Rough figures, taken from calculations and perturbed at random

1. monoclinic HfO2 in P21/c, vacancy on the O sublattice and an empty O lattice site side by side: approximate HSE06 stabilization energy of the pair in v_O(-1) + v_O(-1) → v_O–v_O(-2) 0.06 eV
2. Al2O3, interstitial Hf atoms in the +4 charge state, corundum: approximate r2SCAN (remark: 1 of the search's elastic bands or relaxations gave no result, which could hide a lower path) migration barrier (in all three dimensions) 4.33 eV